{"compound": "Li4Sb2Se2O3", "space_group": "I-4, no. 82", "method": "ML-DFT-HSE06", "predicted band gap in the presence of spin-orbit coupling [eV]": 2.0}
{"compound": "AlGaAs (Al fraction 0.5625)/Al0.75Ga0.25As0.75P0.25 heterojunction, coherently strained to (001)-oriented InP", "method": "ML-HSE06 with spin–orbit coupling", "predicted E_g(first layer) [eV]": 1.5}
{"compound": "Na2(NH3)2Te", "space_group": "C2/m", "method": "ML-DFT-r2SCAN", "elastic modulus c33 [GPa]": 25}
{"compound": "Hf2CoPd", "space_group": "P4/mmm", "method": "ML-DFT-r2SCAN", "incompressibility K [GPa]": 155}